A fitted model's guesses for real and hypothetical materials

amorphous Ti$_{0.52}$P$_{0.21}$Te$_{0.27}$
functional: ML-DFT (r2SCAN)
remark: a learned potential made the glass
ΔE$_{form}$: -0.71 eV per atom

amorphous As15Bi9Si6Te70
functional: ML-r²SCAN+rVV10
remark: a learned potential made the glass
ΔE$_{form}$: 0.06 eV per atom

a-Ta₂O₅–SiO₂–BaO (51.5 mol% Ta₂O₅, 31.8 mol% SiO₂, 16.7 mol% BaO)
functional: ML-r²SCAN+rVV10
remark: a learned potential made the glass
ΔE$_{form}$: -3.07 eV per atom

Zr₅₁Co₃₃La₁₆ metallic glass (at.%)
functional: ML-DFT (r2SCAN)
remark: a learned potential made the glass
ΔE$_{form}$: -0.01 eV per atom